{"compound": "Cs4SnO4", "space_group": "Fddd", "method": "ML-r2SCAN shifted to the HSE06 gap", "predicted excess of the optical onset over the energy gap [eV]": 0.36}
{"compound": "K3Ba2SbO6", "space_group": "P-3m1", "method": "ML-DFT-HSE06", "predicted SOC-corrected band gap [eV]": 3.5}
{"compound": "SiF4", "space_group": "I4/mmm", "method": "ML-r2SCAN+rVV10", "highest LO phonon frequency at Γ [cm-1]": 1045}
{"compound": "CaCoGa3", "space_group": "C2/m", "method": "ML-DFT-r2SCAN", "real relative permittivity (n² − k²) at 633 nm": 4}
{"compound": "CdTeP2", "space_group": "I-42d", "method": "ML-DFT-r2SCAN", "predicted dE_g/d ln V [eV]": -0.6}
{"compound": "Sr3ZnGa2", "space_group": "P-3m1", "method": "ML-DFT-r2SCAN", "light transmittance τv of a 10 nm layer [%]": 35}
{"compound": "Y6IrIn5", "space_group": "Cmmm", "method": "ML-DFT-r2SCAN", "DOS at the Fermi level (SOC included) [per eV per atom]": 0.50}
{"compound": "Y2TeO5 (121)", "space_group": "I4/m", "system": "from the bulk band edges", "method": "ML-DFT-HSE06", "conduction band minimum below the vacuum level [eV]": 2.8}
{"compound": "Sr4Rh3Ga", "space_group": "Pmm2", "method": "ML-DFT-r2SCAN", "elastic stiffness constant C44 [GPa]": 20}
{"compound": "SrY2Te7Ru", "space_group": "C2221", "method": "ML-r2SCAN and HSE06", "largest longitudinal piezoelectric charge coefficient [pC/N]": 2}
{"compound": "CaNiOSe", "space_group": "P21/m", "method": "ML-DFT-r2SCAN", "logarithmic volume derivative of the magnetic moment": 0.3}
{"compound": "MoNd4", "space_group": "I4/m", "method": "ML-DFT-r2SCAN", "B/G ratio": 2.2}